Machine-learning estimates, not calculations

Task: estimate the ML-predicted r2SCAN+rVV10 result for Y3Ge4(001) on top of HfRu(110).
Answer: work of separation 2.87 J m⁻²

Q: What does ML-predicted r2SCAN+rVV10 give for AlAs(110) on top of Th2N2Te(101)?
A: The work of separation is 0.7 J m⁻².

Q: What does ML-predicted r2SCAN+rVV10 give for Co2FeAl(100) on top of TaB2(10-11)?
A: The work of separation is 4.38 J m⁻².

Task: estimate the ML-predicted r2SCAN+rVV10 result for Sc5Si3(0001) on top of Pt2Si3(0001).
Answer: work of separation 3.18 J m⁻²

Task: estimate the ML-predicted r2SCAN+rVV10 result for FePt(001) on top of Rb2Se(110) (remark: this method failed a lab check: work of separation).
Answer: work of separation 1.08 J m⁻²

Q: What does ML-predicted r2SCAN+rVV10 give for ScS(100) on top of HfSi2(010)?
A: The work of separation is 3 J m⁻².

Task: estimate the ML-predicted r2SCAN+rVV10 result for TaSe3(10-2) on top of CrO2(101).
Answer: work of separation 0.76 J m⁻²

Q: What does ML-predicted r2SCAN+rVV10 give for TiW(111) [bcc (111)] on top of CuTe(001)?
A: The work of separation is 2.46 J m⁻².

Q: What does ML-predicted r2SCAN+rVV10 give for Be(10-11) on top of CuInSe2(110) (remark: this method failed a lab check: work of separation)?
A: The work of separation is 1.26 J m⁻².

Q: What does ML-predicted r2SCAN+rVV10 give for Pnma NiGe(001) on Fd-3m HfMo2(100)?
A: The work of separation is 4.4 J m⁻².

Q: What does ML-predicted r2SCAN+rVV10 give for Pd4Se(110) on top of Ti5Al2C3(0001)?
A: The work of separation is 5.14 J m⁻².

Task: estimate the ML-predicted r2SCAN+rVV10 result for the interface between Zn(0001) and rhenium diboride-type ReB2(10−10) (remark: this method has passed no lab check, and failed one on pairs that react).
Answer: work of separation 2.76 J m⁻²

Q: What does ML-predicted r2SCAN+rVV10 give for Cu(100) on top of TbNiSb(110) (remark: this method failed a lab check: work of separation)?
A: The work of separation is 2.37 J m⁻².

Task: estimate the ML-predicted r2SCAN+rVV10 result for Pm-3m NdZn(100) on Fm-3m PbSe(111) (remark: this method failed a lab check: work of separation).
Answer: work of separation 1.95 J m⁻²

Task: estimate the ML-predicted r2SCAN+rVV10 result for AuZn(111) on top of HfB2(10-11).
Answer: work of separation 2.59 J m⁻²

Task: estimate the ML-predicted r2SCAN+rVV10 result for SrHg(110) on top of BaSiF6(11-20) (remark: this method failed a lab check: work of separation).
Answer: work of separation 0.56 J m⁻²